# Neural-network predictions for possibly hypothetical materials

At the ML-r2SCAN+rVV10 with HSE06 band edges level, calcium molybdate (112) covered by iridium(111) shows an electron barrier of 1.18 eV.
At the ML-r2SCAN+rVV10 with HSE06 band edges level, Pb-terminated lead titanate (100) covered by indium(101) shows an electron barrier of 1.08 eV.